Surrogate-model predictions

Task: estimate the ML-predicted HSE06 result for Pd on interstitial sites, q = +2 in HfO2 in Pca21 (polar orthorhombic).
Answer: diffusion barrier 2.38 eV

Task: estimate the ML-predicted r2SCAN result for F_Si + V_Si complex in the +1 charge state in SiC in F-43m (3C).
Answer: rate-limiting migration barrier 6.85 eV